MgAg–4H-SiC(0001) interface by ML-r2SCAN with HSE06 band edges (remark: this method failed a lab check) => electron Schottky barrier 1.43 eV